## magnesium nickel germanide (Mg3Ni4Ge2) in C2/m
ML-r²SCAN results
ρλ along the most favorable axis: 8.4 ×10⁻¹⁶ Ω m²